Learned estimates of DFT results for possibly hypothetical materials.

## monoclinic LaNbO4 (space group Cc)
ML-r2SCANh results
electronic permittivity: 4.56

## Na4CrO5 (space group P-1)
ML-HSE06 results
electronic permittivity: 3.14